Machine-learning estimates, not calculations

When Pm-3m CuAu3(111) on Fm-3m Ag(110) is calculated with ML-r2SCAN+rVV10, the ideal work of separation (W_sep) is 2.18 J m⁻².

When hexagonal MnSb(10-10) on tetragonal Pd4Se(100) is calculated with ML-r2SCAN+rVV10, the ideal work of separation (W_sep) is 2.71 J m⁻².